Approximate values: calculated results with some random noise added.

We consider F_{i} migration in OSn (P4/nmm, #129, tetragonal, singly negative), for which the approximate r2SCAN meta-GGA migration barrier ΔE_m in all three dimensions (upper limit) is about 0.81 eV.
Property: migration barrier ΔE_m in all three dimensions (upper limit); system: N migration by the vacancy mechanism in BeO (P63mc, wurtzite, on O's site, paired with a vacancy of O, charge -1) (remark: At the highest saddle the closed shell isn't the lowest electronic state); approximate r2SCAN meta-GGA value: 5.28 eV.
Question: For Be_{i} migration in F3Y (Pnma, #62, orthorhombic, doubly positive), what is the migration barrier ΔE_m in all three dimensions (upper limit) in approximate r2SCAN meta-GGA? Answer: about 1.91 eV.
When Sb_{i} migration in GaInO4Zn (P2/m, #10, ordered crystalline, triply positive) (remark: In r2SCAN a form with the displaced host atom further from the guest, or the host further rearranged, lies up to 0.3 eV below the lowest compact form) is treated with approximate r2SCAN meta-GGA, the upper bound to the energy barrier for 2D migration in the (0 0 1) plane is 1.64 eV.
Based on approximate r2SCAN meta-GGA, the migration barrier ΔE_m in all three dimensions (upper limit) for Ni migration by the interstitial mechanism in HfO2 (Pca21, polar orthorhombic, charge +2, unpaired electrons: 2) is estimated at 3.56 eV.
The table lists the approximate r2SCAN meta-GGA migration barrier ΔE_m in all three dimensions (upper limit) for Si_{i} migration in MoS2 (P6_3/mmc, #194, bulk 2H, net charge 0) as about 2.8 eV.
The approximate r2SCAN meta-GGA data give the upper bound to the energy barrier for 2D migration in the (1 0 -1) plane for vacancy-mediated gallium diffusion on the titanium sublattice in O2Ti (I4_1/amd, #141, anatase, net charge -5) (remark: The guest and the vacancy have formal charges of one sign, so they may repel, and be kept together only by the definition) as about 2.08 eV.
What does approximate r2SCAN meta-GGA give for the migration barrier ΔE_m in all three dimensions (upper limit) of H_{i} migration in La2O3 (P-3m1, #164, hexagonal, singly negative)? 1.60 eV.
Applied to Ge_{i} migration in F3Y (Pnma, #62, orthorhombic, net charge +4), approximate r2SCAN meta-GGA gives the migration barrier ΔE_m in all three dimensions (upper limit) as about 2.0 eV.
Question: For Ni migration by the interstitial mechanism in LaAlO3 (R-3c, rhombohedral, charge +2) (remark: At the highest saddle the closed shell isn't the lowest electronic state; If the spin changes on the way, to 2 unpaired electrons, the barrier in r2SCAN could be as low as 2.36 eV; If the spin changes on the way, to 2 unpaired electrons, the barrier in HSE06 could be as low as 2.08 eV), what is the migration barrier ΔE_m in all three dimensions (upper limit) in approximate r2SCAN meta-GGA? Answer: about 3.01 eV.
The approximate r2SCAN meta-GGA data give the migration barrier ΔE_m in all three dimensions (upper limit) for vacancy-mediated sulfur diffusion on the oxygen sublattice in LiO3Ta (R3c, #161, rhombohedral, doubly positive) (remark: The lowest form's or the saddle's largest moves, in the smaller cell and then in HSE06, add up to over 0.8 Å, so HSE06's value is less sure) as 1.89 eV.
The migration barrier ΔE_m in all three dimensions (upper limit) obtained with approximate r2SCAN meta-GGA for Ag_{i} migration in O2Sn (P4_2/mnm, #136, rutile, singly positive) is about 1.58 eV.
